ML estimates:

ML-HSE06 with spin–orbit coupling gives Al0.625Ga0.375N/Mg0.125Cd0.125Zn0.75O on GaN(10−10) (remark: this method failed a lab check) a barrier height for holes going from the first layer to the second layer of -0.34 eV.